Predictions of a model fitted to DFT

Calculations on Mo5Si3 on top of InGaP2 (110) with ML-r²SCAN with HSE06 band edges (remark: this method failed a lab check) yield an electron barrier of 0.76 eV.
With ML-r²SCAN with HSE06 band edges, we obtain for Ti3Cu4 on GaN(0001) (remark: this method failed a lab check) an electron barrier of 0.66 eV.
With ML-r²SCAN with HSE06 band edges, we obtain for HfRh on GaSb(110) (remark: this method failed a lab check) an electron barrier of 0.28 eV.
Calculations on Ni3B on Si(001) with ML-r²SCAN with HSE06 band edges (remark: this method failed a lab check) yield an electron barrier of 0.55 eV.
With ML-r²SCAN with HSE06 band edges, we obtain for Cr3Ge on diamond(110) (remark: this method failed a lab check) an electron barrier of 4.12 eV.
With ML-r²SCAN with HSE06 band edges, we obtain for TaSi2 on top of Ge (110) (remark: this method failed a lab check) an electron barrier of 0.54 eV.
Calculations on VAu2 on top of ZnO (10-10) with ML-r²SCAN with HSE06 band edges (remark: this method failed a lab check) yield an electron barrier of -0.15 eV.
With ML-r²SCAN with HSE06 band edges, we obtain for NbB2 on top of Si (001) (remark: this method failed a lab check) an electron barrier of 0.44 eV.